Machine-learning estimates, not calculations

Within estimated HSE06, Na on Hf's site next to interstitial N in monoclinic HfO2 is found to have a binding energy (positive if they attract) (Fermi level at the conduction band's bottom) of -1.28 eV. Within ML-estimated HSE06, Zr on Si's site next to interstitial Cr in α-quartz SiO2 is found to have a binding energy of the 0 complex of 0.64 eV. Within estimated HSE06, a nearest-neighbor pair of a Ni_i interstitial and substitutional Hf on the Al sublattice in α-Al2O3 is found to have a complex binding energy, Hf_Al(-1) + Ni_i(-1) → Hf_Al–Ni_i(-2) of 1.47 eV. A Ti_Ga substitution beside carbon replacing a nitrogen atom in wurtzite GaN was studied in ML-estimated HSE06, where its binding energy (positive if they attract) (Fermi level at the valence band's top) equals -0.26 eV. The first-neighbour pair formed by a single Ag atom replacing Si and the Cu interstitial in 3C-SiC (F-43m) was studied in ML-predicted HSE06, where its complex binding energy with E_F at the valence band's top equals 0.5 eV. Substitutional Li on the Ga site paired with an empty Ga lattice site at nearest-neighbour distance in beta-Ga2O3 was studied in ML-estimated HSE06, where its energy released by the reaction Li_Ga(+1) + v_Ga(+1) → Li_Ga–v_Ga(+2) equals 1.03 eV.